crystalline TlTaN2/a-HfO2 interface, interfacial oxygen 4.5 nm⁻² by ML-r2SCAN meta-GGA (remark: a learned potential made the glass; this method failed a lab check) -> effective work function 4.72 eV
Cu3Pt on amorphous HfO2 by ML-r2SCAN meta-GGA (remark: a learned potential made the glass; this method failed a lab check) -> effective work function 4.37 eV
crystalline HfTaN2/a-HfSiO4 interface by ML-r2SCAN meta-GGA (remark: a learned potential made the glass; this method failed a lab check) -> effective work function 4.67 eV
Pt3Mo/a-SiO2 interface by ML-r2SCAN meta-GGA (remark: a learned potential made the glass; this method failed a lab check) -> effective work function 4.88 eV
crystalline HfAlN2/a-Al2O3 interface, interfacial oxygen 7 nm⁻² by ML-r2SCAN meta-GGA (remark: a learned potential made the glass; this method failed a lab check) -> effective work function 4.67 eV
largely disordered CuHf/a-Al2O3 interface by ML-r2SCAN meta-GGA (remark: a learned potential made the glass; this method failed a lab check) -> effective work function 3.67 eV
crystalline ZrC/a-ZrO2 interface by ML-r2SCAN meta-GGA (remark: a learned potential made the glass; this method failed a lab check) -> effective work function 4.39 eV
crystalline MoScN2/a-ZrO2 interface by ML-r2SCAN meta-GGA (remark: a learned potential made the glass; this method failed a lab check) -> effective work function 3.66 eV
crystalline Ir3Cu on amorphous HfO2 with 7 O/nm² between them by ML-r2SCAN meta-GGA (remark: a learned potential made the glass; this method failed a lab check) -> effective work function 5.97 eV
IrTi on amorphous HfSiO4 by ML-r2SCAN meta-GGA (remark: a learned potential made the glass; this method failed a lab check) -> effective work function 4.17 eV
Co3Al/a-SiO2 interface by ML-r2SCAN meta-GGA (remark: a learned potential made the glass; this method failed a lab check) -> effective work function 4.11 eV
Lu3Sr/a-HfSiO4 interface by ML-r2SCAN meta-GGA (remark: a learned potential made the glass; this method failed a lab check) -> effective work function 3.62 eV
crystalline IrTa on amorphous Al2O3 by ML-r2SCAN meta-GGA (remark: a learned potential made the glass; this method failed a lab check) -> effective work function 4.39 eV
V3La on amorphous HfO2 by ML-r2SCAN meta-GGA (remark: a learned potential made the glass; this method failed a lab check) -> effective work function 3.32 eV
Al3Y/a-HfSiO4 interface by ML-r2SCAN meta-GGA (remark: a learned potential made the glass; this method failed a lab check) -> effective work function 3.76 eV
CuZr/a-ZrO2 interface, interfacial oxygen 2 nm⁻² by ML-r2SCAN meta-GGA (remark: a learned potential made the glass; this method failed a lab check) -> effective work function 3.64 eV